1. Na₂HfSi₂O₇ [P1̄], aluminum at the silicon position (Al_Si): ML-HSE06 hybrid DFT (remark: further charges may be stable) (0/-1) level's depth below the conduction band minimum 5.14 eV
2. HgGa2SiAs4 [I-42m], Cr on Ga's site: ML-DD-RSH-CAM (remark: further charges may be stable) (0/-1) level's depth below the conduction band minimum 0.47 eV